These calculated values have been blurred a little, so none is exact.

The approximate HSE06 prediction for the complex binding energy for neutral defects (> 0 is attractive) of a nearest-neighbor Cl_O–Zn_Ga pair in β-gallium oxide (C2/m, #12) is about 4.1 eV.
The table lists the approximate r²SCAN bulk-to-interface segregation energy ΔE_seg (GaAs bulk reference) for O in place of As at the interface of In0.25Ga0.75As on GaAs(001) (1.56×10¹⁴ per cm²) as about -0.28 eV.
Approximate PBE0 trap level Et − Ev (2−/−) for Cl on O's site next to N on O's site in monoclinic ZrO2 (P21/c) (remark: at or just beyond a band edge in HSE06): about 5.76 eV.
For the bulk-to-interface segregation energy ΔE_seg (AlAs bulk reference) for Al- or Ga-site Sn at the AlAs-on-GaAs(001) interface (1.56×10¹⁴ per cm²), the approximate HSE06 value is -0.07 eV.
Using approximate r2SCAN (VASP, relaxed, cells: 2), we find that the shift in the Schottky barrier for electrons for As for Si in the film (site 8, with 7 Ti and 1 Si as neighbours) at a contact of amorphous Ti0.50Si0.50 on Si, sample 1 is about 0.02 eV.
Within the approximate HSE06 approximation, the complex binding energy for neutral defects (> 0 is attractive) for a nearest-neighbor Be_Al–Ga_Al pair in aluminum nitride takes the value about -0.39 eV.
Q: What is the approximate PBE0 trap level Et − Ev (0/+) for a nearest-neighbor Li_Ga–Li_Ga pair in monoclinic gallium oxide (remark: the host may rearrange around Li_Ga–Li_Ga(+1))? A: about 1.67 eV.
The table lists the approximate HSE06+SOC conduction-band offset (In0.5Al0.5As0.6875P0.3125 minus In0.6875Ga0.3125As) for the Ga0.3125In0.6875As/In0.5Al0.5As0.6875P0.3125 heterojunction, coherently strained to (001)-oriented InP as about 0.64 eV.
In the approximate r²SCAN description of Ga- or In-site Al at the In0.5Ga0.5As-on-InP(001) interface (1.43×10¹⁴ per cm²), the change in the band offsets of In0.5Ga0.5As relative to InP is about -0.02 eV.
For the HfMo2/Ge(001) contact (remark: this method failed its lab check), we find the approximate r2SCAN with HSE06 band edges barrier height ΦBp to be about 0.11 eV.
The table lists the approximate r²SCAN migration barrier within the (0 0 1) plane for silver hopping between interstitial positions in hexagonal boron nitride (charge state +1) as about 0.22 eV.
When a nearest-neighbor In_Hf–H_i pair in monoclinic hafnium oxide is treated with approximate HSE06, the metastable trap depth Ec − Et (2−/−) is 2.31 eV.
The approximate r2SCAN+rVV10 data give the separation work for Sr2Sn(001)/MgGeAs2(110) as about 1.08 J m⁻².
Q: What is the approximate r²SCAN metastable trap level Et − Ev (0/+) for Te vacancy in zinc-blende CdTe (F-43m)? A: about 0.42 eV.
This section concerns GaP on Si(001) with S incorporated on Si sites at the interface (1.69×10¹⁴ per cm²), whose ΔE_seg (bulk Si → interface) in approximate r²SCAN is about -0.3 eV.
Density functional theory with approximate r2SCAN (VASP, relaxed) puts the bulk-to-site segregation energy for P substituting for Si in plane 5 (site 1, 4 Si neighbors) at the a-Ti0.50Si0.50/Si interface, sample 17 at -0.22 eV.
